Estimates, from a fitted model

# ML-estimated highest phonon frequency ω_max [wavenumbers]; ML-estimated Debye temperature θ_D [K]; ML-estimated bulk modulus [gigapascals]
Sr2Fe0.2Ni0.8Te0.91O6 (C2/m) 752, 398, 142
CdCsO2 632, 205, 48.6
Zn0.2Co3.8Nb2O9 797, 455, 162
C2Li7O15PrTi3 1275, 522, 79
Cl6HfSr 326, 174, 18.8
MgMoO6Pb2 848, 302, 94
Ge2Ho4O7S3 713, 375, 120
SmBS2.88Se0.12 855, 298, 61